Output of a DFT surrogate for known or invented materials (not simulated directly)

Ba$_{2}$FeTaO$_{6}$ (barium iron tantalate) (R3) / ML-r2SCAN+U / phonon free energy F$_{ph}$(298 K): 21 meV/atom
F$_{3}$LiMn (Pm$\bar{3}$m) / ML-r²SCAN / phonon free energy F$_{ph}$(298 K): 12 meV/atom
ordered Mg$_{0.25}$Zn$_{0.75}$Se (I$\bar{4}$2m) / ML-r2SCAN+rVV10 / phonon free energy F$_{ph}$(298 K): -26 meV/atom
Ca$_{2}$Ge$_{2}$Mg$_{15}$O$_{22}$Zn (C2/c) / ML-r²SCAN / phonon free energy F$_{ph}$(298 K): 54 meV/atom
AsNi$_{5}$Pt$_{6}$ (Immm) / ML-r²SCAN / phonon free energy F$_{ph}$(298 K): -30 meV/atom
GeInPSr$_{2}$ (P2$_{1}$/m) / ML-r²SCAN / phonon free energy F$_{ph}$(298 K): -44 meV/atom
Ga$_{2}$SSe$_{2}$ (I4$_{1}$md) / ML-r2SCAN+rVV10 / phonon free energy F$_{ph}$(298 K): -24 meV/atom
C$_{4}$MgO$_{4}$ (I4$_{1}$/amd) / ML-r²SCAN / phonon free energy F$_{ph}$(298 K): 96 meV/atom
Ag$_{2}$BaSSe$_{3}$Ti (Pm) / ML-r2SCAN+rVV10 / phonon free energy F$_{ph}$(298 K): -50 meV/atom
Ag$_{3}$BO$_{3}$ (silver(I) orthoborate) (P2$_{1}$/c) / ML-r²SCAN / phonon free energy F$_{ph}$(298 K): 18 meV/atom
AlLiO$_{12}$P$_{4}$ (C2/m) / ML-r²SCAN / phonon free energy F$_{ph}$(298 K): 85 meV/atom
K4MgZn3Sb2As2 (P1) / ML-r2SCAN+rVV10 / phonon free energy F$_{ph}$(298 K): -46 meV/atom
Na2Mo2O7 (Cmce) / ML-r²SCAN / phonon free energy F$_{ph}$(298 K): 34 meV/atom
Mg$_{3}$Ni$_{2}$O$_{5}$ (Immm) / ML-r2SCAN+U / phonon free energy F$_{ph}$(298 K): 51 meV/atom
Br$_{6}$Cs$_{2}$O$_{18}$Ti (C2) / ML-r²SCAN / phonon free energy F$_{ph}$(298 K): 21 meV/atom
BeCu$_{2}$Se$_{3}$SnTe (Cm) / ML-r2SCAN+rVV10 / phonon free energy F$_{ph}$(298 K): -26 meV/atom